Machine-learning estimates, not calculations

Q: What does ML-predicted r2SCAN+rVV10 give for TaSb2(10-1) (C2/m) covered by La(0001) (P63/mmc)?
A: The separation work is 2.4 J/m^2.